crystal & functional & remark & density [g/cm³] \\
\hline
glassy Fe$_{0.48}$Te$_{0.21}$Se$_{0.18}$S$_{0.13}$ & ML-r²SCAN+rVV10 & a learned potential made the glass & 5.62 \\
melt-quenched amorphous Ga$_2$O$_3$-doped SiO$_2$ (2 mol% Ga$_2$O$_3$) & ML-r²SCAN+rVV10 & a learned potential made the glass & 2.27 \\
amorphous Sb20Si18Se57Te5 & ML-r²SCAN+rVV10 & a learned potential made the glass & 4.26 \\
glassy yttrium oxynitride (YON$_{0.333}$) & ML-r²SCAN+rVV10 & a learned potential made the glass & 5.02 \\
glassy Al$_{0.5}$Sr$_{0.27}$Si$_{0.23}$O$_{1.48}$ & ML-r²SCAN+rVV10 & a learned potential made the glass & 3.27 \\
glassy Te$_{0.33}$As$_{0.31}$Sb$_{0.18}$In$_{0.18}$ & ML-r²SCAN+rVV10 & a learned potential made the glass & 5.78 \\
amorphous Si74Y17Sr9 oxynitride with 20% N & ML-r²SCAN+rVV10 & a learned potential made the glass & 3.23 \\
amorphous Zr53Al17La15Hf15 oxide & ML-r²SCAN+rVV10 & a learned potential made the glass & 5.94 \\
non-crystalline La$_{0.62}$Hf$_{0.17}$Nb$_{0.13}$Si$_{0.08}$ & ML-DFT-r2SCAN & a learned potential made the glass & 7.27 \\
amorphous Ta56Ti27La17 oxide & ML-r²SCAN+rVV10 & a learned potential made the glass & 6.70 \\
glassy Ba$_{0.3}$Zr$_{0.28}$Hf$_{0.23}$Al$_{0.19}$O$_{1.6}$ & ML-r²SCAN+rVV10 & a learned potential made the glass & 5.81 \\
amorphous Sb6Se94 & ML-r²SCAN+rVV10 & a learned potential made the glass & 4.34 \\
glassy Se$_{0.5}$Ga$_{0.35}$In$_{0.15}$ & ML-r²SCAN+rVV10 & a learned potential made the glass & 5.25 \\
non-crystalline Fe$_{0.67}$P$_{0.15}$Zr$_{0.09}$Zn$_{0.09}$ & ML-DFT-r2SCAN & a learned potential made the glass & 7.14 \\
amorphous Hf42Sr31La27 oxide & ML-r²SCAN+rVV10 & a learned potential made the glass & 6.86 \\
amorphous Sc43Zr33La24 oxynitride with 45% N & ML-r²SCAN+rVV10 & a learned potential made the glass & 5.12 \\
glassy Si$_{0.65}$Lu$_{0.26}$B$_{0.09}$O$_{1.82}$ & ML-r²SCAN+rVV10 & a learned potential made the glass & 3.94 \\
non-crystalline Zr$_{0.69}$Ti$_{0.16}$Ta$_{0.1}$Si$_{0.05}$ & ML-DFT-r2SCAN & a learned potential made the glass & 7.02 \\
amorphous S65Te35 & ML-r²SCAN+rVV10 & a learned potential made the glass & 3.66 \\
glassy Ca$_{0.42}$B$_{0.38}$Hf$_{0.16}$In$_{0.04}$O$_{1.37}$ & ML-r²SCAN+rVV10 & a learned potential made the glass & 4.11 \\
glassy Se$_{0.52}$Sn$_{0.31}$Ge$_{0.12}$Te$_{0.05}$ & ML-r²SCAN+rVV10 & a learned potential made the glass & 5.18 \\
non-crystalline Ti$_{0.67}$Mo$_{0.2}$Zr$_{0.07}$W$_{0.06}$ & ML-DFT-r2SCAN & a learned potential made the glass & 6.66 \\
amorphous Sn95Y5 oxide & ML-r²SCAN+rVV10 & a learned potential made the glass & 6.51 \\
glassy Zn$_{0.45}$In$_{0.33}$W$_{0.22}$O$_{1.6}$ & ML-r²SCAN+rVV10 & a learned potential made the glass & 6.52 \\